Estimates for ideal, clean interfaces

Q: What does ML-r2SCAN+rVV10 give for YIr₂(100) with a Mo₂GaC(0001) overlayer?
A: The separation work is 4.75 J m⁻².

Task: estimate the ML-r2SCAN+rVV10 result for Zr₂Se(010) with an Ir₄Si₅(101̄) overlayer.
Answer: separation work 3.4 J m⁻²

Q: What does ML-r2SCAN+rVV10 give for Fm-3m AcH2(111) on P63/mcm Y5Si3(0001)?
A: The separation work is 1.42 J m⁻².

Task: estimate the ML-r2SCAN+rVV10 result for NiSb(101̄1) with a HfH₂(101) overlayer.
Answer: separation work 2.43 J m⁻²

Task: estimate the ML-r2SCAN+rVV10 result for the Ca-terminated orthorhombic perovskite-type CaZrO₃(010)/Pt(001) interface (remark: this method failed a lab check: a work of adhesion's change between two substrates).
Answer: ideal work of separation (W_sep) 1.62 J m⁻²

Q: What does ML-r2SCAN+rVV10 give for Hf₅Al₃N(0001) with a Co₂MnSi(111) overlayer?
A: The separation work is 4.33 J m⁻².

Task: estimate the ML-r2SCAN+rVV10 result for LaPb₃(100) with an Au(110) overlayer.
Answer: separation work 2.24 J m⁻²

Task: estimate the ML-r2SCAN+rVV10 result for Na(100) with an YGe₃(001) overlayer.
Answer: separation work 1.14 J m⁻²

Q: What does ML-r2SCAN+rVV10 give for Mg(0001) with a V₃Ge(111) overlayer?
A: The separation work is 2.32 J m⁻².

Q: What does ML-r2SCAN+rVV10 give for the Sr-terminated cubic perovskite-type SrVO₃(001)/Ti(0001) interface (remark: this method has passed no lab check, and failed one on pairs that react)?
A: The ideal work of separation (W_sep) is 1.77 J m⁻².

Task: estimate the ML-r2SCAN+rVV10 result for YTaO₄(010) with an InSe(0001) [P6̄m2] overlayer.
Answer: separation work 0.31 J m⁻²

Task: estimate the ML-r2SCAN+rVV10 result for ZnF₂(100) with a SrSe(100) overlayer.
Answer: separation work 0.58 J m⁻²